Learned estimates of DFT results for materials that may not exist (not calculations).

Formula  Symmetry  Method  Result
C$_{12}$H$_{9}$Br$_{3}$N$_{2}$Zn  No. 2  ML-HSE06  estimated bandgap 3.10 eV
barium hafnium platinum oxide Ba$_{7}$HfPtO$_{8}$  No. 2  ML-r2SCAN  electronic contribution to the dielectric constant 4.72